Surrogate-model predictions

[ML-hybrid DFT (HSE06)] 3C-carborundum, complex formed by Be on the Si site and Lu on the Si site: binding energy (positive if they attract) (between neutral defects) = 1.28 eV